Rough figures, taken from calculations and perturbed at random

Formula, Space group, Case, Functional, Remark, Result
monoclinic HfO2, -, complex of one C atom in place of a host O atom and one F atom in place of a host O atom at nearest-neighbour separation, approximate HSE06, -, binding energy of the pair in charge state -1 1.09 eV
alpha-quartz SiO2, P3221, complex of a germanium atom occupying a silicon site and phosphorus in place of one silicon atom, approximate HSE06, -, charge-neutral pair binding energy 0.7 eV
cubic ZnS, -, Ag substituting for Zn, approximate HSE06, -, transition level above valence band (+1/0) 0.29 eV
SiC, -, "0 state of interstitially diffusing N, 3C, unpaired electrons: 1", approximate r2SCAN, -, migration barrier (in all three dimensions) 2.26 eV
"Hf0.5Zr0.5O2 in hafnia's polar orthorhombic form, with Hf and Zr in alternate (001) planes", -, La_Zr-Ta_Hf complex, approximate HSE06, the host may rearrange around La_Zr–Ta_Hf(+2); the host may rearrange around La_Zr(+2), equilibrium binding energy at the host's own trapped hole's level -0.46 eV
hexagonal La2O3, -, Al_La-Y_La pair, approximate HSE06, -, transition level above valence band (0/-1) 4.98 eV
rutile GeO2, P42/mnm, nearest-neighbour configuration of substitutional As on the Ge site and one Al atom in place of a host Ge atom, approximate HSE06, at or just beyond a band edge in HSE06, 0/-2 thermodynamic level (from VBM) 4.22 eV
wurtzite GaN, -, nearest-neighbour pair of Al at a site normally held by Ga and Ca occupying one Ga site, approximate HSE06, -, transition level above valence band (0/-1) 0.39 eV
MgO, -, "Mg-site Al with an adjacent Mg vacancy carrying total charge -1, rock-salt", approximate r2SCAN, -, activation energy for migration (in all three dimensions) 2.15 eV
m-ZrO2, -, Y on Zr's site next to Y on Zr's site, approximate HSE06, -, binding energy in the neutral charge state 0.75 eV
SnO2, P42/mnm, "+3 state of Sb in interstitial configuration, rutile", approximate r2SCAN, -, rate-limiting migration barrier (along [1 -1 0]) 1.12 eV
2H-MoS2, P63/mmc, C_S-C_S complex, approximate HSE06, -, binding energy evaluated at mid-gap 1.22 eV